Estimated by a model fitted to DFT

| formula | theory | remark | work of separation [J/m²] |
|---|---|---|---|
| C2/c Cu6Sn5(001) on Cmcm ZrSi2(021) | estimated r2SCAN+rVV10 | - | 1.91 |
| P-3m1 Rb2PtC2(10-10) on C2/c BiVO4(010) | estimated r2SCAN+rVV10 | - | 0.67 |
| orthorhombic IrGe(011)/cubic BaNbO3(100) | estimated r2SCAN+rVV10 | - | 1.67 |
| hexagonal AlB2(10-11)/tetragonal Tb2O2Te(103) | estimated r2SCAN+rVV10 | this method failed a lab check: work of separation | 1.23 |
| Rh(111) on YF3(111) (β-YF3 structure) | estimated r2SCAN+rVV10 | this method failed a lab check: a work of adhesion's change between two substrates | 0.68 |
| trigonal Ti2O(0001)/hexagonal Er(0001) | estimated r2SCAN+rVV10 | - | 3.57 |
| rhombohedral Ni3Se2(10-11)/orthorhombic Pd3S(111) | estimated r2SCAN+rVV10 | - | 1.8 |
| P6/mmm SrPd5(11-21) on Pnma Ca2Ge(001) | estimated r2SCAN+rVV10 | this method failed a lab check: work of separation | 2.31 |
| rhombohedral RbDyS2(0001)/cubic K2PtCl6(111) | estimated r2SCAN+rVV10 | - | 0.4 |
| cubic CaF2(110)/tetragonal Ba2OTe(001) | estimated r2SCAN+rVV10 | - | 0.35 |
| cubic MgCu2(100)/hexagonal Re(10-11) | estimated r2SCAN+rVV10 | - | 3.84 |
| orthorhombic P2O5(100)/cubic K2PtCl6(110) | estimated r2SCAN+rVV10 | - | 0.19 |
| tugarinovite-type MoO2(100)/Co(0001) interface | estimated r2SCAN+rVV10 | this method has passed no lab check, and failed one on pairs that react | 2.09 |
| rock salt-type ZrC(001)/Pt(001) interface | estimated r2SCAN+rVV10 | this method has passed no lab check, and failed one on pairs that react | 3.91 |
| valentinite-type Sb2O3(100)/Pd(001) interface | estimated r2SCAN+rVV10 | this method failed a lab check: a work of adhesion's change between two substrates | 0.93 |
| rhombohedral perovskite-type LaAlO3(10−10)/Mg(0001) interface | estimated r2SCAN+rVV10 | this method failed a lab check: a work of adhesion's change between two substrates | 0.93 |
| TiSi2(001) (C54 type)/CuZn(110) interface | estimated r2SCAN+rVV10 | this method has passed no lab check, and failed one on pairs that react | 2.76 |
| I4/mmm TiH2(101) on Pnma Co2Si(101) | estimated r2SCAN+rVV10 | - | 3.53 |
| P42/nmc Nb4O5(101) on P6/mmm CoSn(10-10) | estimated r2SCAN+rVV10 | - | 2.3 |
| trigonal Ta2C(0001)/cubic HfW2(111) | estimated r2SCAN+rVV10 | - | 6.75 |
| monoclinic Ta2Te3(20-1)/orthorhombic Ag2BaSnS4(010) | estimated r2SCAN+rVV10 | this method failed a lab check: work of separation | 0.29 |
| rhombohedral HgIn(10-14)/cubic VN(100) | estimated r2SCAN+rVV10 | - | 0.97 |
| Al(111) on V-ended SrVO3(001) (cubic perovskite structure) | estimated r2SCAN+rVV10 | this method has passed no lab check, and failed one on pairs that react | 1.5 |
| Pnma Cr3C2(001) on P-62m TaN(10-10) | estimated r2SCAN+rVV10 | - | 5.66 |